Surrogate-model predictions for known or invented materials (not first-principles results)

Task: estimate the ML-r²SCAN + SOC result for Cs2SeI2Br4 (I4/m).
Answer: spin-splitting parameter α of the valence band 0.0000 eV Å

Q: What does ML-r²SCAN + SOC give for monoclinic C20H19Br (Pc, No. 7)?
A: The spin-splitting parameter α of the valence band is 0.0760 eV Å.